Values estimated by a neural network (not calculations).

## triclinic H2 I3 O9 Rb1 in P1, (100) slab
ML-r2SCAN+rVV10 results
surface energy: 0.4 J/m²

## Zn3MnVN4 in Cmc21, Zn and Mn on each other's sites, charge: 0
ML-r2SCAN results
energy to exchange two nearby atoms: 0.3 eV

## Y5Cu in C2/m
ML-r2SCAN results
estimated band gap: 0.0 eV

## NaBaAgSnSe4 in I-4
ML-r2SCAN+rVV10, without spin-orbit coupling, averaged at 300 K results
mean hole mass: 0.6 mₑ

## tetragonal Ag1 Hf7 Ti7 Zn8 in P4/mmm
ML-r2SCAN results
formation energy: -0.2 eV per atom

## LiAlGe(110) [F-43m] deposited on Ba2NF(10-14) [R-3m]
ML-r2SCAN+rVV10 results
remark: this method failed a lab check
work of separation: 1.1 J/m²

## La4RhIrTe2 in P2/m, (111) surface
ML-r2SCAN results
work function: 3.3 eV

## monoclinic Pd1 Se6 V2 in C2/m
ML-r2SCAN+rVV10 results
bulk modulus: 41 GPa